These calculated values have been blurred a little, so none is exact

When the O_i defect in the first coordination shell of an extra O atom between lattice sites in α-quartz SiO2 in P3221 is calculated with approximate HSE06, the transition level above valence band (0/-1) is 3.91 eV.
When Zr_int in charge state +4 in fluorite CaF2 is calculated with approximate r2SCAN (remark: 2 of the search's elastic bands or relaxations gave no result, which could hide a lower path; In r2SCAN a form with the displaced host atom further from the guest, or the host further rearranged, lies up to 0.8 eV below the lowest compact form; The r2SCAN search in 324 sites also met a path whose top is at only about 2.4 eV; The lowest form's or the saddle's largest moves, in the smaller cell and then in HSE06, add up to over 0.8 Å, so HSE06's value is less sure), the activation energy for migration (in all three dimensions) is 2.69 eV.
When Mg_Y + V_Y complex with charge -4 in Y2O3 (bixbyite) is calculated with approximate HSE06 (remark: The guest and the vacancy have formal charges of one sign, so they may repel, and be kept together only by the definition), the rate-limiting migration barrier (in all three dimensions) is 2.57 eV.
We ran approximate HSE06 on Al on Zr's site next to Si on Zr's site in monoclinic ZrO2 and found that its binding energy (positive if they attract) (between neutral defects) is 0.75 eV.
When S on O's site next to interstitial H in monoclinic HfO2 in P21/c is calculated with approximate HSE06 (remark: S_O–H_i(+7) is lower with its parts further apart; S_O–H_i(+7) may not be converged; the host may rearrange around S_O(+6); S_O(+6) may not be converged; a level of S_O–H_i may be missing), the pair binding energy at total charge +7 is -0.8 eV.
When a complex of Al occupying one Zr site and the Ga_Hf substitutional defect at nearest-neighbour separation in Hf0.5Zr0.5O2 in hafnia's polar orthorhombic form, with Hf and Zr in alternate (001) planes is calculated with approximate HSE06, the energy lowering upon pairing, Al_Zr(-1) + Ga_Hf(-1) → Al_Zr–Ga_Hf(-2) is 0.27 eV.
When the Ge_Al-Zn_Al complex in α-Al2O3 is calculated with approximate HSE06, the binding energy associated with Ge_Al(+1) + Zn_Al(0) → Ge_Al–Zn_Al(+1) is -0.31 eV.
We ran approximate HSE06 on the H_i defect directly beside the Ga-on-Si substitution in 4H-SiC and found that its energy lowering upon pairing, Ga_Si(-1) + H_i(-1) → Ga_Si–H_i(-2) is -0.34 eV.
When Li on Ga's site next to Sc on Ga's site in wurtzite GaN in P63mc is calculated with approximate HSE06, the thermodynamic charge transition level (-1/-2) from the valence band is 1.15 eV.
When B substituting for Al next to Zr at a site normally held by Al in wurtzite AlN is calculated with approximate HSE06, the binding energy, neutral complex from neutral partners is 0.68 eV.
When Li on the Ga sublattice and Li occupying one Ga site side by side in β-Ga2O3 is calculated with approximate HSE06, the -1/-3 charge-state transition energy above the VBM is 2.09 eV.